Output of a DFT surrogate for real and hypothetical materials (not first-principles results):

formula & space group & case & functional & result \\
\hline
RaLa2O4(112) & I-42d, #122 & - & ML-RPBE & adsorption energy of CO by RPBE -0.72 eV \\
half-Heusler GdAuPb(111) & - & - & an ML model of the study of adsorption in HSE06+D4 (starting from r2SCAN's structures) & adsorption energy of O by HSE06+D4 -1.50 eV \\
HfTaGaN(01-14) & P-3m1, #164 & - & ML-r²SCAN & adsorption energy of CO by r2SCAN -2.20 eV \\
Ta5Ge(001) & P2_1, #4 & - & ML-r²SCAN & adsorption energy of N by r2SCAN -2.92 eV \\
ordered CaIrGa0.5Al0.5(031) & Ibam, #72 & - & ML-r²SCAN & adsorption energy of H by r2SCAN -0.71 eV \\
HoNiFe(11-21) & P-62m, #189 & - & an ML model of the study of adsorption in HSE06+D4 (starting from r2SCAN's structures) & adsorption energy of CO by HSE06+D4 -2.60 eV \\
Sc4Mo3(001) & Cmme, #67 & - & ML-r²SCAN & adsorption energy of OOH by r2SCAN 1.36 eV \\
DyNi4As3(102) & P4/mmm, #123 & - & ML-r²SCAN & adsorption energy of O by r2SCAN -0.24 eV \\
V2MnB2 & Cmmm & (010) surface & ML-r²SCAN & adsorption energy of F by r2SCAN -1.94 eV \\
ordered Sc2PdIn0.5Ga0.5(11-23) & R-3m, #166 & - & ML-RPBE & adsorption energy of OH by RPBE -1.95 eV \\
TiFePt & P-62m & (11-21) surface & ML-r²SCAN & adsorption energy of N by r2SCAN -1.84 eV \\
W3Ge2 & I4/mmm & (001) surface & an ML model of the study of adsorption in HSE06+D4 (starting from r2SCAN's structures) & adsorption energy of CO by HSE06+D4 -0.50 eV \\
Ru5PdGa6 & Immm & (130) surface & ML-r²SCAN & adsorption energy of H by r2SCAN -0.61 eV \\
ordered K1.5Li0.5CaO3(131) & C2/m, #12 & - & an ML model of the study of adsorption in HSE06+D4 (starting from r2SCAN's structures) & adsorption energy of CO by HSE06+D4 -1.49 eV \\
In6Ni16Si7(110) & Fm-3m, #225 & - & ML-r²SCAN & adsorption energy of H by r2SCAN -0.75 eV \\
Cs4AuS(0001) & R-3m, #166 & - & ML-RPBE & adsorption energy of CO by RPBE -0.09 eV \\
LiYNi4(100) & F-43m, #216 & - & ML-BEEF-vdW, on RPBE's structures & adsorption energy of Cl by BEEF-vdW -2.35 eV \\
Zn6P5 & C2/c & (112) surface & ML-RPBE & adsorption energy of CO by RPBE -0.40 eV \\
Sr4Zr4O11(110) & Pmn2_1, #31 & - & an ML model of the study of adsorption in HSE06 (starting from r2SCAN+rVV10's structures) & adsorption energy of CO by HSE06 -1.58 eV \\
MoPd2Ag & P63/mmc & (0001) surface & ML-RPBE & adsorption energy of H by RPBE 0.08 eV \\
Mn4AlSi3(150) & Cmcm, #63 & - & an ML model of the study of adsorption in HSE06+D4 (starting from r2SCAN's structures) & adsorption energy of COOH by HSE06+D4 -1.74 eV \\
lanthanum orthoantimonate (LaSbO4) & P2_1/c, #14 & (100) facet & ML-BEEF-vdW, on RPBE's structures & adsorption energy of H by BEEF-vdW 0.57 eV \\
Hf2TiAuC(001) & P4/mmm, #123 & - & an ML model of the study of adsorption in HSE06+D4 (starting from r2SCAN's structures) & adsorption energy of CO by HSE06+D4 -3.41 eV \\
Zr2CuB2 & Cmmm & (131) surface & ML-RPBE & adsorption energy of CO by RPBE -2.03 eV \\